Machine-learning estimates, not calculations

With ML-predicted r2SCAN+rVV10, we obtain for I-42d CuGaSe2(101) on P2/c ZnWO4(010) a work of interfacial separation of 0.42 J/m^2. Calculations on Sr(001) on RhSi(001) (FeSi structure) with ML-predicted r2SCAN+rVV10 (remark: this method has passed no lab check, and failed one on pairs that react) yield a work of separation (WoS) of 2.06 J/m^2. Calculations on a film of P6<sub>3</sub>/mmc Hf (10-11) on Pm-3m ZrRu (100) with ML-predicted r2SCAN+rVV10 yield a work of interfacial separation of 5.61 J/m^2. Calculations on a film of I-42d AgGaTe<sub>2</sub> (110) on Fm-3m MgS (100) with ML-predicted r2SCAN+rVV10 yield a work of interfacial separation of 0.23 J/m^2. With ML-predicted r2SCAN+rVV10, we obtain for a film of I4/mmm OsAl<sub>2</sub> (101) on C222<sub>1</sub> BaNb<sub>2</sub>O<sub>6</sub> (001) a work of interfacial separation of 2.02 J/m^2. Calculations on a film of Cmcm LaRh (010) on Fm-3m AcH<sub>2</sub> (110) with ML-predicted r2SCAN+rVV10 yield a work of interfacial separation of 1.4 J/m^2. With ML-predicted r2SCAN+rVV10, we obtain for a film of R-3m TlBiTe<sub>2</sub> (0001) on Cmcm La<sub>3</sub>TaO<sub>7</sub> (110) a work of interfacial separation of 0.84 J/m^2. With ML-predicted r2SCAN+rVV10, we obtain for a film of Pnma Ca<sub>2</sub>SiO<sub>4</sub> (100) on P4mm BaTiO<sub>3</sub> (110) a work of interfacial separation of 1.11 J/m^2. With ML-predicted r2SCAN+rVV10, we obtain for a film of P6/mmm ThNi<sub>2</sub> (10-11) on Fm-3m Al (100) a work of interfacial separation of 3.01 J/m^2. Calculations on a film of F-43m CdS (100) on R3m ZrCl<sub>2</sub> (0001) with ML-predicted r2SCAN+rVV10 yield a work of interfacial separation of 0.27 J/m^2. With ML-predicted r2SCAN+rVV10, we obtain for a film of Pm-3m VRh<sub>3</sub> (111) on P6<sub>3</sub>/mmc Zn (0001) a work of interfacial separation of 3.65 J/m^2. Calculations on P3121 BaZnO2(10-10) on P4/nbm BaAl2Te4(100) with ML-predicted r2SCAN+rVV10 yield a work of interfacial separation of 0.68 J/m^2. With ML-predicted r2SCAN+rVV10, we obtain for a film of Fm-3m NaBr (110) on F-43m ZnSe (110) a work of interfacial separation of 0.63 J/m^2. Calculations on a film of Pm-3m HfRu (110) on Fd-3m LiGa (110) with ML-predicted r2SCAN+rVV10 yield a work of interfacial separation of 2.88 J/m^2. With ML-predicted r2SCAN+rVV10, we obtain for a film of P6<sub>3</sub>/mmc MoTe<sub>2</sub> (0001) on Pnma PbBr<sub>2</sub> (001) a work of interfacial separation of 0.25 J/m^2. With ML-predicted r2SCAN+rVV10, we obtain for Pt (001) on top of BaO (110) (remark: this method failed a lab check: a work of adhesion's change between two substrates) a work of separation (WoS) of 1.62 J/m^2. With ML-predicted r2SCAN+rVV10, we obtain for a film of Pa-3 RuS<sub>2</sub> (100) on P-4m2 Si<sub>3</sub>Ge (110) [diamond structure (100)] a work of interfacial separation of 2.05 J/m^2. With ML-predicted r2SCAN+rVV10, we obtain for a film of Cmcm ScSi (010) on I4/mmm TiH<sub>2</sub> (101) a work of interfacial separation of 1.68 J/m^2. With ML-predicted r2SCAN+rVV10, we obtain for a film of Pm-3m SrTl (110) on Fm-3m Al (110) a work of interfacial separation of 1.74 J/m^2. With ML-predicted r2SCAN+rVV10, we obtain for a film of Cmcm AgCuS (010) on P4/nmm SrHCl (001) a work of interfacial separation of 0.39 J/m^2. Calculations on a film of Cmcm Hf<sub>3</sub>AlN (001) on R-3m RbHoO<sub>2</sub> (10-14) with ML-predicted r2SCAN+rVV10 (remark: this method failed a lab check: work of separation) yield a work of interfacial separation of 1.67 J/m^2. Calculations on a film of I4/mmm NbPd<sub>3</sub> (001) on P6<sub>3</sub>/mmc Ti (10-11) with ML-predicted r2SCAN+rVV10 yield a work of interfacial separation of 5.03 J/m^2. With ML-predicted r2SCAN+rVV10, we obtain for Cmmm BiTi8O7(010) on Fd-3m Ge(100) (remark: this method failed a lab check: work of separation) a work of interfacial separation of 1.7 J/m^2. Calculations on a film of P6<sub>3</sub>mc InN (11-20) on Pnnm OsP<sub>2</sub> (101) with ML-predicted r2SCAN+rVV10 yield a work of interfacial separation of 2.91 J/m^2. Calculations on R-3m Sb(0001) on I41/amd Sn(100) with ML-predicted r2SCAN+rVV10 yield a work of interfacial separation of 0.51 J/m^2. Calculations on a film of P2<sub>1</sub>3 CoSi (110) on P-4m2 InGaSb<sub>2</sub> (001) [zincblende (100)] with ML-predicted r2SCAN+rVV10 (remark: this method failed a lab check: work of separation) yield a work of interfacial separation of 1.35 J/m^2. With ML-predicted r2SCAN+rVV10, we obtain for a film of I4<sub>1</sub>/amd TiO<sub>2</sub> (101) on Fm-3m BaO (100) a work of interfacial separation of 1.01 J/m^2. Calculations on a film of I4<sub>1</sub>/amd Sn (100) on P6<sub>3</sub>/mmc ZrNi<sub>3</sub> (10-11) with ML-predicted r2SCAN+rVV10 yield a work of interfacial separation of 3.39 J/m^2. With ML-predicted r2SCAN+rVV10, we obtain for a film of Fm-3m ThP (100) on P-3m1 MgI<sub>2</sub> (0001) (remark: this method failed a lab check: work of separation) a work of interfacial separation of 0.28 J/m^2. With ML-predicted r2SCAN+rVV10, we obtain for a film of Cmcm Ta<sub>3</sub>N<sub>5</sub> (001) on P-3m1 Cs<sub>2</sub>PtC<sub>2</sub> (10-10) a work of interfacial separation of 0.87 J/m^2. With ML-predicted r2SCAN+rVV10, we obtain for Cmcm ZrSi2(021) on P63/mmc MnAs(10-10) a work of interfacial separation of 1.82 J/m^2. With ML-predicted r2SCAN+rVV10, we obtain for Fd-3m Fe3O4(100) on P63/mmc YCuO2(11-20) (remark: this method failed a lab check: work of separation) a work of interfacial separation of 1.78 J/m^2.